Surrogate-model predictions

4H-SiC (space group P63mc), La on Si's site next to a vacancy of C by estimated HSE (remark: shallow levels aren't counted) → transition level above valence band (0/-1) 2.08 eV
beta-Si3N4, nearest-neighbor Zr_Si–K_Si pair by surrogate HSE (remark: shallow levels aren't counted) → transition level above valence band (0/-1) 1.17 eV
InGaZnO4 (space group P2/m), Be on In's site next to Nb on Zn's site, an ordered alloy by ML-predicted HSE (remark: shallow levels aren't counted) → transition level above valence band (+1/0) 2.93 eV
α-Al2O3 (space group R-3c), Li on Al's site next to Y on Al's site by ML-HSE (remark: shallow levels aren't counted) → transition level above valence band (0/-1) 1.4 eV